Machine-learning estimates, not calculations

| Compound | Symmetry | System | Theory | Result |
|---|---|---|---|---|
| 4H-SiC | P63mc | Ti on Si's site next to interstitial C | ML-estimated HSE06 hybrid DFT | pair binding energy (positive = bound) for Ti_Si (q = 0) + C_i (q = 0) → (Ti_Si-C_i) (q = 0) 1.17 eV |
| GaAs (gallium arsenide) | - | Si_Ga–Co_i | ML-HSE06 hybrid DFT | pair binding energy (positive = bound) for neutral defects -0.2 eV |
| GaSb (gallium antimonide) | - | Fe_Ga–V_Ga | ML-estimated HSE06 hybrid DFT | pair binding energy (positive = bound) for Fe_Ga (q = -1) + V_Ga (q = -1) → (Fe_Ga-V_Ga) (q = -2) -0.05 eV |
| HfZrO4 (HZO) | Pc | As_Zr–V_Zr, an ordered alloy | ML-predicted HSE06 hybrid DFT | pair binding energy (positive = bound) for As_Zr (q = -1) + V_Zr (q = -4) → (As_Zr-V_Zr) (q = -5) 0.01 eV |
| cubic diamond (carbon) | - | Si_C–Li_i | ML-predicted HSE06 hybrid DFT | pair binding energy (positive = bound) for n-type limit, E_F = E_c 1.14 eV |
| α-tin monoxide | - | Li_Sn–Y_Sn | ML-HSE06 hybrid DFT | pair binding energy (positive = bound) for Li_Sn (q = -1) + Y_Sn (q = +1) → (Li_Sn-Y_Sn) (q = 0) 0.33 eV |
| InGaZnO4 | P2/m | Fe on Zn's site next to interstitial In, an ordered alloy | surrogate HSE06 hybrid DFT | pair binding energy (positive = bound) for neutral defects 0.71 eV |
| monoclinic gallium oxide | - | Na_Ga–Li_i | ML-HSE06 hybrid DFT | pair binding energy (positive = bound) for n-type limit, E_F = E_c 1.28 eV |
| monoclinic HfO2 | P21/c | Ca on Hf's site next to interstitial Na | ML-estimated HSE06 hybrid DFT | pair binding energy (positive = bound) for neutral defects 4.49 eV |
| theta-Al2O3 | C2/m | Be on Al's site next to In on Al's site | estimated HSE06 hybrid DFT | pair binding energy (positive = bound) for Be_Al (q = 0) + In_Al (q = 0) → (Be_Al-In_Al) (q = 0) 0.11 eV |
| h-boron nitride | - | Ge_B–Cr_i | surrogate HSE06 hybrid DFT | pair binding energy (positive = bound) for p-type limit, E_F = E_v -1.61 eV |
| Si (silicon) | - | interstitial oxygen atom complexed with an interstitial vanadium atom | estimated HSE06 hybrid DFT | pair binding energy (positive = bound) for neutral defects 0.66 eV |